Properties predicted by machine learning for possibly hypothetical materials

We ran ML-DFT-r2SCAN on amorphous aluminum gallium zirconium titanium oxide (Ga/(Al+Ga+Zr+Ti) = 0.21, Zr/(Al+Ga+Zr+Ti) = 0.21, Ti/(Al+Ga+Zr+Ti) = 0.05) (remark: a learned potential made the glass) and found that its static dielectric constant is 13.
When amorphous silicon aluminum phosphorus magnesium oxide (Al/(Si+Al+P+Mg) = 0.23, P/(Si+Al+P+Mg) = 0.05, Mg/(Si+Al+P+Mg) = 0.05) is calculated with ML-DFT-r2SCAN (remark: a learned potential made the glass), the static dielectric constant is 4.6.
We ran ML-DFT-r2SCAN on amorphous Hf46W31Y23 oxide (remark: a learned potential made the glass) and found that its static dielectric constant is 16.
When amorphous Ge52Sr26Ta22 oxide is calculated with ML-DFT-r2SCAN (remark: a learned potential made the glass), the static dielectric constant is 11.
When amorphous Si86Ge14 oxide is calculated with ML-DFT-r2SCAN (remark: a learned potential made the glass), the static dielectric constant is 4.0.
When amorphous hafnium titanium niobium oxide (Ti/(Hf+Ti+Nb) = 0.45, Nb/(Hf+Ti+Nb) = 0.08) is calculated with ML-DFT-r2SCAN (remark: a learned potential made the glass), the static dielectric constant is 24.
When amorphous Si61Zn17Ti13Hf9 oxide is calculated with ML-DFT-r2SCAN (remark: a learned potential made the glass), the static dielectric constant is 7.0.
When amorphous boron lanthanum niobium oxide (La/(B+La+Nb) = 0.25, Nb/(B+La+Nb) = 0.24) is calculated with ML-DFT-r2SCAN (remark: a learned potential made the glass), the static dielectric constant is 13.
We ran ML-DFT-r2SCAN on amorphous TiZrON (28.4 at.% Ti, 12.8 at.% Zr, 11.8 at.% O and 47.1 at.% N) (remark: a learned potential made the glass) and found that its static dielectric constant is 34.
We ran ML-DFT-r2SCAN on amorphous silicon barium oxide (Si0.9Ba0.1O1.9) (remark: a learned potential made the glass) and found that its static dielectric constant is 5.1.
We ran ML-DFT-r2SCAN on amorphous La75Zn22Si3 oxide (remark: a learned potential made the glass) and found that its static dielectric constant is 24.
We ran ML-DFT-r2SCAN on amorphous tin gallium lanthanum oxide (Ga/(Sn+Ga+La) = 0.3, La/(Sn+Ga+La) = 0.29) (remark: a learned potential made the glass) and found that its static dielectric constant is 16.
When amorphous silicon phosphorus oxide (Si0.96P0.04O2.02) is calculated with ML-DFT-r2SCAN (remark: a learned potential made the glass), the static dielectric constant is 3.8.
We ran ML-DFT-r2SCAN on amorphous silicon phosphorus oxide (Si0.97P0.03O2.015) (remark: a learned potential made the glass) and found that its static dielectric constant is 3.8.
We ran ML-DFT-r2SCAN on amorphous La-Y-Al-O (cation ratio La:Y:Al = 43:30:27) (remark: a learned potential made the glass) and found that its static dielectric constant is 19.
We ran ML-DFT-r2SCAN on amorphous Al-In-O (cation ratio Al:In = 62:38) (remark: a learned potential made the glass) and found that its static dielectric constant is 11.
When amorphous tellurium zinc indium tungsten oxide (Te/(Te+Zn+In+W) = 0.28, In/(Te+Zn+In+W) = 0.24, W/(Te+Zn+In+W) = 0.19) is calculated with ML-DFT-r2SCAN (remark: a learned potential made the glass), the static dielectric constant is 16.
We ran ML-DFT-r2SCAN on amorphous C-B-N-Sc (17 at.% B, 12 at.% N and 2 at.% Sc, balance C, 3.049 g/cc) (remark: a learned potential made the glass) and found that its static dielectric constant is 12.
When amorphous indium aluminum gallium zinc oxide (Al/(In+Al+Ga+Zn) = 0.25, Ga/(In+Al+Ga+Zn) = 0.21, Zn/(In+Al+Ga+Zn) = 0.17) is calculated with ML-DFT-r2SCAN (remark: a learned potential made the glass), the static dielectric constant is 13.
We ran ML-DFT-r2SCAN on amorphous HfAlON (20.4 at.% Hf, 20.4 at.% Al, 34.9 at.% O and 24.3 at.% N) (remark: a learned potential made the glass) and found that its static dielectric constant is 17.
We ran ML-DFT-r2SCAN on amorphous aluminum titanium zirconium magnesium oxide (Ti/(Al+Ti+Zr+Mg) = 0.29, Zr/(Al+Ti+Zr+Mg) = 0.24, Mg/(Al+Ti+Zr+Mg) = 0.12) (remark: a learned potential made the glass) and found that its static dielectric constant is 17.
We ran ML-DFT-r2SCAN on amorphous Hf58Ti23La19 oxide (remark: a learned potential made the glass) and found that its static dielectric constant is 22.
When amorphous tin magnesium zinc oxide (Mg/(Sn+Mg+Zn) = 0.27, Zn/(Sn+Mg+Zn) = 0.1) is calculated with ML-DFT-r2SCAN (remark: a learned potential made the glass), the static dielectric constant is 14.
When amorphous Ge-Te-Zr-Si-O (cation ratio Ge:Te:Zr:Si = 37:31:19:13) is calculated with ML-DFT-r2SCAN (remark: a learned potential made the glass), the static dielectric constant is 11.